Machine-learning estimates, not calculations

Calculations on Fm-3m DyH2(110) on Pmmn Cu3Al(100) with ML-estimated r2SCAN+rVV10 yield a work of separation of 1.9 J/m². With ML-estimated r2SCAN+rVV10, we obtain for rhombohedral InF3(0001) covered by hexagonal Hf2S(0001) (remark: this method failed a lab check: work of separation) a work of separation of 4 J/m². Calculations on cubic Cu3VSe4(110) covered by rhombohedral Ni3S2(01-12) with ML-estimated r2SCAN+rVV10 (remark: this method failed a lab check: work of separation) yield a work of separation of 1.4 J/m². With ML-estimated r2SCAN+rVV10, we obtain for cubic Cu3Au(111) covered by orthorhombic ZrSi2(010) a work of separation of 3 J/m². Calculations on tetragonal La2BiO2(103) covered by tetragonal CoPt(101) with ML-estimated r2SCAN+rVV10 yield a work of separation of 1.8 J/m². With ML-estimated r2SCAN+rVV10, we obtain for rhombohedral NdAlO3(10-11) covered by hexagonal WS2(0001) a work of separation of 0.4 J/m². Calculations on tetragonal AgInSe2(101) covered by hexagonal Hf(10-11) with ML-estimated r2SCAN+rVV10 (remark: this method failed a lab check: work of separation) yield a work of separation of 2.6 J/m². Calculations on hexagonal Ru2B3(10-11) covered by cubic FeCo(110) with ML-estimated r2SCAN+rVV10 yield a work of separation of 4.7 J/m². Calculations on cubic SrHg(111) covered by cubic HfRu(110) with ML-estimated r2SCAN+rVV10 yield a work of separation of 2 J/m². Calculations on F-43m BeS(111)A on R-3m RbErS2(0001) with ML-estimated r2SCAN+rVV10 yield a work of separation of 0.3 J/m². Calculations on hexagonal Pd2Si(0001) covered by cubic NdCd(111) with ML-estimated r2SCAN+rVV10 yield a work of separation of 2.9 J/m². Calculations on the interface between Ba(110) and Si-terminated La2SiO5(010) with ML-estimated r2SCAN+rVV10 (remark: this method failed a lab check: a work of adhesion's change between two substrates) yield a work of separation of 0.9 J/m². Calculations on TiSi2(001) (Cmcm) covered by rhombohedral PdCoO2(01-12) with ML-estimated r2SCAN+rVV10 yield a work of separation of 2.6 J/m². Calculations on P42/mnm MoO2(100) on Pnma Ca2Sn(001) with ML-estimated r2SCAN+rVV10 (remark: this method failed a lab check: work of separation) yield a work of separation of 1.7 J/m². Calculations on Fm-3m SnF3(100) on P-3m1 HfS2(0001) with ML-estimated r2SCAN+rVV10 yield a work of separation of 0.2 J/m². Calculations on orthorhombic ZrSi(010) covered by hexagonal NbN(10-11) with ML-estimated r2SCAN+rVV10 yield a work of separation of 3.4 J/m². With ML-estimated r2SCAN+rVV10, we obtain for Pmmn Cu3Sn(100) on P6/mmm TaB2(10-12) a work of separation of 2.9 J/m². Calculations on monoclinic BiSe2(100) covered by tetragonal Cu2ZnSiTe4(001) with ML-estimated r2SCAN+rVV10 yield a work of separation of 0.6 J/m². With ML-estimated r2SCAN+rVV10, we obtain for rhombohedral BiI3(01-12) covered by rhombohedral Bi3Se4(0001) (remark: this method failed a lab check: work of separation) a work of separation of 0.2 J/m². With ML-estimated r2SCAN+rVV10, we obtain for hexagonal GaS(0001) covered by hexagonal Zr5Si3(10-11) (remark: this method failed a lab check: work of separation) a work of separation of 1.3 J/m². Calculations on Cmcm ScGe(010) on P4/mmm Ca3BN3(110) with ML-estimated r2SCAN+rVV10 (remark: this method failed a lab check: work of separation) yield a work of separation of 1.2 J/m². Calculations on hexagonal AlB2(10-11) covered by tetragonal CuAu(001) with ML-estimated r2SCAN+rVV10 yield a work of separation of 3.2 J/m². With ML-estimated r2SCAN+rVV10, we obtain for tetragonal TlInSe2(110) covered by tetragonal CuInS2(110) a work of separation of 0.9 J/m². With ML-estimated r2SCAN+rVV10, we obtain for hexagonal InN(0001)B covered by rhombohedral BaNiF6(11-20) a work of separation of 1.7 J/m².